Read every value below as a machine-learned estimate of what the stated method would give, not as a calculation or measurement. Some random noise has been added.

For substitutional Ge at the interface that Si(111) forms with CoSi (remark: an idealized interface), surrogate r2SCAN gives the best-site segregation energy (interface minus semiconductor interior) as about -0.04 eV.
The surrogate r2SCAN number for the interface segregation energy (referenced to the dopant inside the semiconductor, negative if the best interface site attracts it) of Ti at an interstitial site at the buried interface of La-covered Si(111) (remark: an idealized interface) is about -0.6 eV.
For the best-site segregation energy for one Zr atom in an interstitial position sitting between the Pt2Sn3 film and the Si(001) surface (remark: an idealized interface), the surrogate r2SCAN value is -3.11 eV.
Density functional theory with surrogate r2SCAN puts the solute segregation energy (energy with the dopant at its preferred interface site less that with it in the semiconductor) for the V3B2 (relaxed from COD 1510850)/Si(001) interface with the Cu interstitial (remark: an idealized interface) at about -1.50 eV.
Within surrogate r2SCAN, the segregation energy per atom (most stable interface position minus a position inside the semiconductor) for an interface between LaH2 and Si(111) containing one Sb atom in place of a host Si atom (remark: an idealized interface) comes to -0.7 eV.
Applied to the Mg_Si substitutional defect at the junction of BaGe6 and Si(110) (remark: an idealized interface), surrogate r2SCAN gives the segregation energy as about -2.6 eV.
For a substitutional B atom in the interfacial region of HfRu (relaxed from COD 1538250)/Si(001) (remark: an idealized interface), the segregation energy (negative when the best interface site is more stable than a site inside the semiconductor) at the surrogate r2SCAN level of theory is -1.4 eV.
The bulk-to-interface transfer energy (dopant energy at the best interface site minus that in the semiconductor) obtained with surrogate r2SCAN for a single Zr interstitial located at the Si(111)/Hf5Ge3 (Mn5Si3 type) boundary (remark: an idealized interface) is -3.2 eV.
With the surrogate r2SCAN functional, the minimum segregation energy (interface minus semiconductor interior, at the most favourable site) for an interface between amorphous Al0.6Ti0.4O1.7 and Si(001) containing a single As atom replacing Si (remark: an idealized interface; a learned potential made the glass) works out to -1.03 eV.
Using surrogate r2SCAN, we find that the segregation energy (negative when the best interface site is more stable than a site inside the semiconductor) for interstitial Zn at the interface of Si(110) with an overlayer of NbGe2 (remark: an idealized interface) is -2.3 eV.
Based on surrogate r2SCAN, the segregation energy (best interface site versus semiconductor bulk, negative values favour pile-up) for interstitial Pd at the interface of Si(001) with an overlayer of TaGe2 (remark: an idealized interface) is estimated at -1.45 eV.
For the best-site segregation energy of Ru at an interstitial site at the buried interface of BaGe (relaxed from COD 2311050)-covered Si(111) (remark: an idealized interface), surrogate r2SCAN yields -1.27 eV.
Q: What is the surrogate r2SCAN dopant segregation energy (best interface site relative to the semiconductor interior, negative if the interface is preferred) for the Be-on-Si substitution at an interface site in the Mo3Ge/Si(001) stack (remark: an idealized interface)? A: -1.8 eV.
The surrogate r2SCAN functional places the segregation energy (negative when the best interface site is more stable than a site inside the semiconductor) for the Sn_Si substitutional defect where VNi3 meets Si(110) (remark: an idealized interface) at about -0.2 eV.
The surrogate r2SCAN value of the interfacial segregation energy (energy at the preferred interface site, taking the semiconductor interior as zero) for a single Zn interstitial placed at the V3Ge-on-SiGe(001) interface (remark: an idealized interface) is about -1.9 eV.
Surrogate r2SCAN | a single Sc interstitial at the Y/Si(111) interface (remark: an idealized interface) | dopant segregation energy | about -0.49 eV
This section concerns a substitutional Mg atom at the plane of contact between Pt3Si and Ge(111) (remark: an idealized interface), whose bulk-to-interface segregation energy in surrogate r2SCAN is about -1.9 eV.
The surrogate r2SCAN number for the segregation energy (best interface site versus semiconductor bulk, negative values favour pile-up) of the amorphous Sc0.9Al0.1O1.5/Si(001) interface with the Sb-on-Si substitution (remark: an idealized interface; a learned potential made the glass) is about 0.0 eV.
